| crystal | symmetry | case | functional | frequency below which heat is carried (90%) [cm-1] |
|---|---|---|---|---|
| LuAg(CO<sub>3</sub>)<sub>2</sub> | C2/c, monoclinic | temperature: 300 K | ML-r²SCAN | 236 |
| C<sub>5</sub>H<sub>6</sub>OS<sub>2</sub> | P2<sub>1</sub>/c, monoclinic | temperature: 300 K | ML-r2SCAN+rVV10 | 124 |
| HfAs(PO4)3 | R3c | at 300 K | ML-r²SCAN | 282 |
| CaZnTeSe | R3m, rhombohedral | temperature: 300 K | ML-r2SCAN+rVV10 | 89 |
| Ra<sub>4</sub>Sr<sub>6</sub>Mg<sub>5</sub>W<sub>5</sub>N<sub>20</sub> | P-1, triclinic | temperature: 300 K | ML-r²SCAN | 169 |
| TeGeO3 | P21/m | at 300 K | ML-r2SCAN+rVV10 | 222 |
| lithium metaborate (LiBO<sub>2</sub>) | Pnma, orthorhombic | temperature: 300 K | ML-r²SCAN | 269 |
| BaZn<sub>2</sub>NiHg<sub>3</sub>Cl<sub>2</sub>O<sub>6</sub> | P-6m2, hexagonal | temperature: 300 K | ML-r²SCAN | 166 |
| La2AlSbO7 | Imma | at 300 K | ML-r²SCAN | 282 |
| Ca<sub>2</sub>Tl<sub>2</sub>In<sub>8</sub>HgTe<sub>11</sub> | Cm, monoclinic | temperature: 300 K | ML-r2SCAN+rVV10 | 78 |
| Ba5Ta5P3O26 | Pca21 | at 300 K | ML-r²SCAN | 287 |
| Hf<sub>2</sub>Sn<sub>3</sub>IrO<sub>12</sub> | P-1, triclinic | temperature: 300 K | ML-r²SCAN | 184 |
| LaHfTaO<sub>6</sub> | Pna2<sub>1</sub>, orthorhombic | temperature: 300 K | ML-r2SCAN+rVV10 | 159 |
| Ra<sub>4</sub>N<sub>2</sub>HCl | P2/m, monoclinic | temperature: 300 K | ML-r²SCAN | 128 |
| MnFe2O5 | Pnnm | at 300 K | ML-r2SCAN+U | 204 |
| AgCu3In4Te8 | P1 | at 300 K | ML-r²SCAN | 54.4 |